Estimates from a network trained on simulations for materials that may not exist (not first-principles results).

According to ML-r²SCAN, Ta6V3Ni3C2 (space group Imm2, orthorhombic) has a largest principal plasma frequency of 1.97 eV.

According to ML-r²SCAN, KHgZn2(AlO3)2F (space group P-31c) has a conduction-band effective mass parallel to the ab plane of 0.38 m0.

According to ML-r²SCAN, W3Co4Pd (space group P4/mmm, tetragonal) has an interband part of Im ε(ω) at a photon energy of 0.5 eV of 85.

At the ML-r²SCAN level, Ca3Mg5Cu47Sn17 (space group I-4m2, tetragonal) shows a hyperbolic bandwidth of 0.000 eV.

At the ML-r2SCAN+rVV10 level, Sr2BeSe3 (space group Cmcm, orthorhombic) shows an estimated V(dE_g/dV) of 2.27 eV.

At the ML-r²SCAN level, Y8As4Te3 (space group C2/m) shows a mean imaginary dielectric constant ε₂ due to interband transitions at wavelengths of 800 to 2500 nm of 14.0.

At the ML-r²SCAN level, ZrMgCu2O2 (space group Cmcm, orthorhombic) shows an interband part of Im ε(ω) at a photon energy of 2 eV of 10.5.

According to ML-r2SCAN+rVV10, Cs2KRb3Er6S12 (space group P4_3, tetragonal) has an electron effective mass along the c axis of 0.78 m0.

According to ML-r2SCAN+rVV10, Cu2BaS3 (space group P2_1/m, monoclinic) has a ρλ figure of merit along the worst transport axis of 285 ×10⁻¹⁶ Ω m².

At the ML-r2SCAN+rVV10 level, a (010)-oriented TaS5 surface (space group Cmcm, orthorhombic) shows a scalar surface stress ½ Tr f (positive if tensile) of -0.04 N/m.

According to ML-r²SCAN, La2InAg2 (space group Pbam) has a bulk modulus (K) of 55 GPa.

According to ML-r2SCAN+U shifted to the HSE06 gap, Zn2W3O8 (space group P63mc) has a refractive index nc at 589 nm of 2.26.